monoclinic Ho7H7PdSe9 in Cc
functional: ML-GW (G₀W₀@r2SCAN)
remark: 4f levels left out
estimated electronic band gap: 1.7 eV